Learned estimates of DFT results (not first-principles results):

Ba3Ga4 (P42/mnm); ML-DFT (r2SCAN) (remark: without LO-TO splitting); highest optical phonon frequency at Γ 198 cm-1
Zr6Si11 (P21/m); ML-DFT (r2SCAN) (remark: without LO-TO splitting); highest optical phonon frequency at Γ 430 cm-1
Sc6KFr3Si3F22 (Pnnm); ML-DFT (r2SCAN) (remark: without LO-TO splitting); highest optical phonon frequency at Γ 713 cm-1
Ba2Si3O8 (C2/m); ML-r²SCANh (remark: without LO-TO splitting); highest optical phonon frequency at Γ 1010 cm-1